Estimated by a model fitted to DFT

Calculations on Pnma LaYO3(110) on Pnma CaH2(001) with ML-r²SCAN+rVV10 yield an ideal work of separation of 1.19 J/m².